Estimated by a model fitted to DFT

estimated r²SCAN+rVV10 gives P4/mmm NbRu(110) on I4/mcm TiSb2(112) a separation work of 3.11 J/m^2.
estimated r²SCAN+rVV10 gives a film of hexagonal lithium peroxide (0001) on cubic argon(111) a separation work of 0.19 J/m^2.
estimated r²SCAN+rVV10 gives Pm-3m NbIr3(111) on C2/m NbSb2(10-1) a separation work of 2.53 J/m^2.
estimated r²SCAN+rVV10 gives a film of cubic lanthanum monosulfide (100) on cubic iron(110) a separation work of 1.32 J/m^2.
estimated r²SCAN+rVV10 predicts that a film of hcp thallium(0001) on orthorhombic FeAl3Si2(001) has a separation work of 1.47 J/m^2.
estimated r²SCAN+rVV10 predicts that a film of tetragonal dinickel boride (211) on B2 YAg(100) has a separation work of 4.25 J/m^2.
estimated r²SCAN+rVV10 predicts that a film of cubic cesium chloride (110) on 2H-AgAlO2(10-10) has a separation work of 0.44 J/m^2.
estimated r²SCAN+rVV10 predicts that a film of rhombohedral KErS2(10-14) on cubic barium fluoride (110) has a separation work of 0.65 J/m^2.